Crystal & Space group & System & Method & Remark & Result \\
\hline
Na4NiO3 & Cc & - & ML-r2SCAN+U & - & bulk modulus 49.1 GPa \\
SrPd8Bi24 & Pm-3 & - & ML-r2SCAN+rVV10 & - & predicted band gap 0.00 eV \\
NaLaSb & #194 & - & ML-HSE06 hybrid DFT & - & predicted band gap 0.00 eV \\
Ca$_3$SnO (110) with a TiB$_2$ (10$\bar{1}$1) overlayer & - & - & ML-r2SCAN+rVV10 with HSE06 band edges & this method failed a lab check & electron barrier 0.63 eV \\
Rb2CaCdSb2 & Ibam & - & ML-r2SCAN meta-GGA & - & electronic permittivity by r2SCAN 6.90 \\
BaSiAs$_2$(010) surface & #8 & - & ML-r2SCAN+rVV10 & - & surface energy 0.71 J/m2 \\
amorphous Bi63Pb37 oxide & - & - & ML-r2SCAN+rVV10 & a learned potential made the glass & formation energy -1.22 eV/atom \\
Si0.4375Ge0.5625/In0.9375Ga0.0625As0.375P0.625 on Si(110) & - & - & ML-HSE06 + SOC & this method failed a lab check & electron barrier from the first layer into the second -0.27 eV \\
amorphous Si51Hf38Ba11 oxide & - & - & ML-r2SCAN+rVV10 & a learned potential made the glass & formation energy -3.29 eV/atom \\
YRe2 & P63/mmc & - & ML-r2SCAN+rVV10 & - & predicted band gap 0.00 eV \\
interface between Ag (111) and W5Si3-structured W$_5$Si$_3$ (101) & - & - & ML-r2SCAN+rVV10 & this method failed a lab check & work of separation 2.50 J/m² \\
cadmium tetraphosphide & #14 & Se$_{\mathrm{P}}$ center, in the growth environment that most promotes this defect & ML-r2SCAN with HSE06 band edges & further charges may be stable & formation energy with Fermi level in mid gap 1.32 eV \\